According to ML-r2SCAN, PdAuSn$_{4}$ (C2/c) has a smallest intraband plasma frequency of 4.66 eV.